Estimated by a model fitted to DFT

According to ML-predicted DFT-HSE06, a complex of a Ti atom occupying a Si lattice site and a Cu interstitial in 4H-carborundum has an E_bind (positive = bound) for Ti_Si^{0} + Cu_i^{1+} → (Ti_Si-Cu_i)^{1+} of 0.6 eV.